At the ML-r²SCAN level, LaCo2Ga9 (I41/amd) shows an incompressibility of 99 GPa.

According to ML-HSE06, GaAuSiF$_{6}$ (P2) has an estimated band-gap energy of 1.91 eV.

According to ML-r2SCAN, quasi-harmonic to first order, YAs$_{3}$ (P6$_{4}$22) has a r2SCAN-calculated average linear thermal expansivity at T = 300 K of 10.8 ×10⁻⁶ K⁻¹.

At the ML-r2SCAN+rVV10 level, Ti$_{26}$Pb$_{23}$Se$_{51}$ glass (at.%) (remark: a learned potential made the glass) shows an E of 36.4 GPa.

At the ML-r²SCAN level, the (01-12) surface of Li3ScAs2 (P-3m1) (from the bulk band edges) shows an ionization energy of 3.77 eV.

At the ML-r²SCAN level, Be$_{2}$Y$_{2}$O$_{5}$ (C2/c) shows an effective mass of a hole (m*$_{h}$) of 1.69 mₑ.

According to ML-r2SCAN+rVV10, C$_{6}$H$_{12}$N$_{2}$O$_{8}$S$_{3}$Zn (P2$_{1}$) has an effective mass of a hole (m*$_{h}$) of 7.5 mₑ.

According to ML-r²SCAN, a (111)-oriented ordered Tl$_{2}$In$_{2.25}$Ga$_{0.75}$As$_{3}$S$_{3}$ surface (Pm) has an ionization energy of 5.24 eV.

At the ML-r²SCAN level, Zn$_{17}$HfLa (R3m) shows a bare plasma frequency ω$_{pl}$ of 3.75 eV.

According to ML-r²SCAN, Ga$_{6}$CuNi (Cmmm) has a bare plasma frequency ω$_{pl}$ of 6.91 eV.

At the ML-r²SCAN level, a (20$\bar{1}$)-oriented TiAlLaSrO$_{6}$ surface (Cm) shows a γ$_{surf}$ of 1.49 J m⁻².

At the ML-r2SCAN+rVV10 with HSE06 band edges level, Hf(0001) on GeO2(100) (rutile structure) shows a Schottky barrier height for electrons of 0.17 eV.

According to ML-r²SCAN, AuAgSb$_{2}$Te$_{4}$ (R$\bar{3}$) has an incompressibility of 46.7 GPa.

According to ML-r2SCAN+rVV10, BaZrO$_{3}$(100) (Pm$\bar{3}$m) deposited on Cs(110) (Im$\bar{3}$m) (remark: this method failed a lab check) has a work of separation per unit area of 0.70 J m⁻².

At the ML-r²SCAN level, an AgMn gate on a-SiO$_{2}$ (remark: a learned potential made the glass) shows a W$_{sep}$ (unrelaxed) of 0.15 J m⁻².

At the ML-r²SCAN level, the (113) surface of Ir3Ni8 (C2/m) shows a γ$_{surf}$ of 2.19 J m⁻².

At the ML-r²SCAN level, orthorhombic Sm2NiMn3N4 (1 1 0) (C222) shows a γ$_{surf}$ of 1.60 J m⁻².

According to ML-r2SCAN+rVV10, triclinic O14H11CdClN4S (P-1, #2) has an effective mass of a hole (m*$_{h}$) of 20.5 mₑ.

At the ML model of a dielectric-dependent hybrid with spin–orbit coupling level, the junction between β-(Al$_{x}$In$_{1-x}$)$_{2}$O$_{3}$ (x = 0.75) and β-AlGaO$_{3}$, pseudomorphic on β-AlGaO$_{3}$($\bar{2}$01) (remark: this method failed a lab check) shows a VBM of β-Al$_{1.5}$In$_{0.5}$O$_{3}$ relative to β-AlGaO$_{3}$ of 0.24 eV.

According to ML-r²SCAN, PdAs$_{2}$S$_{4}$ (Imm2) has an electronic dielectric permittivity ε$_{el}$ (r2SCAN meta-GGA) of 8.1.

At the ML-r²SCAN level, BaSi2 (Pbcm) (temperature: 300) shows a Tr(κ$_{L}$)/3 of the isotopically pure material at 300 K (BTE, r2SCAN functional) of 1.20 W m-1 K-1.

According to ML-r2SCAN+rVV10, Ga$_{26}$Se$_{74}$ glass (at.%) (remark: a learned potential made the glass) has a dens. of 4.51 g/cm^3.

At the ML-r²SCAN level, a (211)-oriented Ga$_{2}$CaLi$_{4}$ surface (P4$_{2}$/mnm) shows a γ$_{surf}$ of 0.68 J m⁻².

According to ML-r2SCAN+rVV10, Li2BaSnS4 (I-42m) has a static dielectric constant of 9.5.